Neural-network predictions for materials that may not exist

Sr2CdSb2 [Ibam], (110)-oriented surface, from the bulk band edges | ML-r2SCAN+rVV10 | ionization energy 2.96 eV
K2NiTe2 [Immm], (011)-oriented surface, from the bulk band edges | ML-r2SCAN+rVV10 | ionization energy 3.41 eV
SrCr2S4 [P21/m], (10-1)-oriented surface, from the bulk band edges | ML-HSE06 hybrid DFT | ionization energy 5.47 eV
Mg2MnWO6 [P21/c], (010)-oriented surface, from the bulk band edges | ML-HSE06 hybrid DFT | ionization energy 6.41 eV
Na2HgGeSe4 [I-4], (103)-oriented surface, from the bulk band edges | ML-HSE06 hybrid DFT | ionization energy 6.08 eV
Sr2AlS4 [P1], (01-1)-oriented surface, from the bulk band edges | ML-HSE06 hybrid DFT | ionization energy 5.07 eV
Pb2ThTiO6 [R3m], (11-20)-oriented surface, from the bulk band edges | ML-HSE06 hybrid DFT | ionization energy 5.76 eV
NbPtIn [F-43m], (110)-oriented surface, from the bulk band edges | ML-HSE06 hybrid DFT | ionization energy 4.72 eV
CsSeO3F [P21/c], (001)-oriented surface, from the bulk band edges | ML-r2SCAN meta-GGA | ionization energy 7.60 eV
BaCaVO(NbO4)2 [P21/c], (100)-oriented surface, from the bulk band edges | ML-r2SCAN+U | ionization energy 5.19 eV
calcium tantalum oxynitride [I4/mcm], (100)-oriented surface, from the bulk band edges | ML-r2SCAN meta-GGA | ionization energy 5.02 eV
Ga3VS7 [R3m], (11-20)-oriented surface, from the bulk band edges | ML-r2SCAN meta-GGA | ionization energy 6.40 eV
K4CrAs2S8 [P-1], (001)-oriented surface, from the bulk band edges | ML-HSE06 hybrid DFT | ionization energy 4.92 eV
zirconia [Pca21], (010)-oriented surface, from the bulk band edges | ML-r2SCAN meta-GGA | ionization energy 7.83 eV
Sc2TiSnO6 [Ibca], (011)-oriented surface, from the bulk band edges | ML-r2SCAN+rVV10 | ionization energy 4.75 eV
Ga2AsS4 [P4/nnc], (102) surface, from the bulk band edges | ML-HSE06 hybrid DFT | ionization energy 6.46 eV
CsScBeTe3 [Cmcm], (011)-oriented surface, from the bulk band edges | ML-r2SCAN+rVV10 | ionization energy 4.57 eV
zinc pyrophosphate [C2/m], (010)-oriented surface, from the bulk band edges | ML-HSE06 hybrid DFT | ionization energy 8.06 eV
CaSnF4 [I4/mcm], (112)-oriented surface, from the bulk band edges | ML-HSE06 hybrid DFT | ionization energy 6.47 eV
Pb3Zr2TiO9 [P3m1], (11-20)-oriented surface, from the bulk band edges | ML-r2SCAN meta-GGA | ionization energy 5.41 eV
CsK3Te2 [Pmc21], (100)-oriented surface, from the bulk band edges | ML-r2SCAN+rVV10 | ionization energy 3.02 eV
CsAlP4Pt2S14 [R3], (11-20)-oriented surface, from the bulk band edges | ML-HSE06 hybrid DFT | ionization energy 6.84 eV
Sr3Al2As4 [Pnma], (101) surface, from the bulk band edges | ML-HSE06 hybrid DFT | ionization energy 3.51 eV
Ca2Cu3O4F2 [I4/mmm], (001) surface, from the bulk band edges | ML-r2SCAN meta-GGA | ionization energy 4.80 eV
SrMg(CO3)2 [P321], (0001)-oriented surface, from the bulk band edges | ML-r2SCAN meta-GGA | ionization energy 5.60 eV
alpha-copper pyroarsenate, (011)-oriented surface, from the bulk band edges | ML-r2SCAN meta-GGA | ionization energy 7.49 eV
Ba3B4O9 [R-3m], (0001)-oriented surface, from the bulk band edges | ML-r2SCAN meta-GGA | ionization energy 4.90 eV
YLiTe2 [P212121], (110)-oriented surface, from the bulk band edges | ML-r2SCAN meta-GGA | ionization energy 5.24 eV
Ba2MoO5 [I4cm], (114)-oriented surface, from the bulk band edges | ML-HSE06 hybrid DFT | ionization energy 6.20 eV
K2Ti2Fe5Ni2O15 [P2/c], (121)-oriented surface, from the bulk band edges | ML-HSE06 hybrid DFT | ionization energy 6.17 eV
Ra3W2O9 [C2/c], (100)-oriented surface, from the bulk band edges | ML-HSE06 hybrid DFT | ionization energy 5.94 eV
magnesium hexafluorostannate [R-3], (0001)-oriented surface, from the bulk band edges | ML-HSE06 hybrid DFT | ionization energy 12.06 eV